Ga4As3Sb [P-43m], native antimony interstitial by ML-HSE06 (remark: further charges may be stable) -> (+1/0) charge transition level above the VBM 0.55 eV
HfMo2O8 (hafnium molybdenum oxide) [C2/c], bromine-on-oxygen substitution by ML-HSE06 (remark: further charges may be stable) -> (+1/0) charge transition level above the VBM 3.12 eV
BaBi2B4O10 [P21/c], copper-on-bismuth substitution by ML-r2SCAN with HSE06 band edges (remark: further charges may be stable) -> (+1/0) charge transition level above the VBM 0.63 eV
ScAlAs2 (scandium aluminum arsenide) [P-4m2], native aluminum interstitial by ML-HSE06 (remark: further charges may be stable) -> (+1/0) charge transition level above the VBM 1.96 eV
PbTi3O7 [P21/m], Bi on Pb's site by ML-HSE06 (remark: further charges may be stable) -> (+1/0) charge transition level above the VBM 3.06 eV
CsTlSiSe3 [C2/m], Cl on Se's site by ML-r2SCAN+rVV10 with HSE06 band edges (remark: further charges may be stable) -> (+1/0) charge transition level above the VBM 1.81 eV
Zn4Te3Se [P-43m], aluminum-on-zinc substitution by ML-HSE06 (remark: further charges may be stable) -> (+1/0) charge transition level above the VBM 2.09 eV
CuFeCr4S8 (copper iron chromium sulfide) [F-43m], antisite chromium on the copper sublattice by ML-HSE06 (remark: further charges may be stable) -> (+1/0) charge transition level above the VBM 0.96 eV